ML estimates (not calculations).

Task: estimate the ML-r2SCAN result for Ba4MnGa2S6F4 (Cmce).
Answer: isochoric specific heat at 298 K 0.38 J/(g K)

Q: What does ML-r2SCAN give for AgNbF6 (No. 148)?
A: The isochoric specific heat at 298 K is 0.53 J/(g K).

Task: estimate the ML-r2SCAN result for dirubidium tungstate (No. 12).
Answer: isochoric specific heat at 298 K 0.34 J/(g K)

Q: What does ML-r2SCAN+U give for Cs2K3PuO6 (No. 71)?
A: The isochoric specific heat at 298 K is 0.37 J/(g K).

Task: estimate the ML-r2SCAN result for LaMgBi2 (No. 121).
Answer: isochoric specific heat at 298 K 0.17 J/(g K)

Q: What does ML-r2SCAN give for weberite strontium pyroantimonate?
A: The isochoric specific heat at 298 K is 0.40 J/(g K).

Task: estimate the ML-r2SCAN+rVV10 result for Na4ZnP2 (R-3m).
Answer: isochoric specific heat at 298 K 0.73 J/(g K)

Q: What does ML-r2SCAN give for SiAs7 (No. 152)?
A: The isochoric specific heat at 298 K is 0.33 J/(g K).

Q: What does ML-r2SCAN give for Er2Cu(SO4)2(WO3)2 (P-1)?
A: The isochoric specific heat at 298 K is 0.35 J/(g K).

Task: estimate the ML-r2SCAN result for Ca3LaH5 (No. 127).
Answer: isochoric specific heat at 298 K 0.57 J/(g K)

Task: estimate the ML-r2SCAN+rVV10 result for Ba9Na3Ga7As14 (P1).
Answer: isochoric specific heat at 298 K 0.28 J/(g K)

Q: What does ML-r2SCAN give for 6H-perovskite Ba3LuIr2O9?
A: The isochoric specific heat at 298 K is 0.27 J/(g K).